Machine-learning estimates, not calculations

At the estimated r2SCAN+rVV10 level, the cubic Laves phase NdPt2(110)/monoclinic Lu2WO6(101) interface (remark: this method failed a lab check: work of separation) shows a W_sep of 2.08 J/m2.
According to estimated r2SCAN+rVV10, the cubic Laves phase HfMo2(100)/monoclinic Ni3Sn4(100) interface has a W_sep of 4.11 J/m2.
At the estimated r2SCAN+rVV10 level, the face-centered cubic nickel(100)/tetragonal zirconium monosulfide (001) interface shows a W_sep of 2.53 J/m2.
At the estimated r2SCAN+rVV10 level, the cubic LaPb3(110)/fcc copper(110) interface shows a W_sep of 2.18 J/m2.
At the estimated r2SCAN+rVV10 level, the hexagonal vanadium aluminum carbide (10-10)/cubic MgPd(110) interface shows a W_sep of 1.78 J/m2.
According to estimated r2SCAN+rVV10, Fm-3m Ag(111) on P-31m PbSb2O6(11-20) (remark: this method failed a lab check: work of separation) has a W_sep of 1.11 J/m2.
At the estimated r2SCAN+rVV10 level, Cmmm BiTi8O7(010) on I4/mmm TiAl3(001) shows a W_sep of 2.2 J/m2.
According to estimated r2SCAN+rVV10, the hexagonal Nb2AlC(0001)/yellow thallium iodide (111) interface (remark: this method failed a lab check: work of separation) has a W_sep of 1.33 J/m2.
At the estimated r2SCAN+rVV10 level, the hexagonal titanium(0001)/orthorhombic silver sulfate (001) interface (remark: this method failed a lab check: work of separation) shows a W_sep of 2.98 J/m2.
According to estimated r2SCAN+rVV10, Pmmn Cu3Al(100) on Pm-3n Nb3Au(110) has a W_sep of 3.77 J/m2.
At the estimated r2SCAN+rVV10 level, Pnnm CrB4(101) on P4mm BaTiO3(100) (remark: this method failed a lab check: work of separation) shows a W_sep of 1.83 J/m2.
At the estimated r2SCAN+rVV10 level, the orthorhombic hafnium monosilicide (001)/monoclinic yttrium niobate (010) interface (remark: this method failed a lab check: work of separation) shows a W_sep of 1.25 J/m2.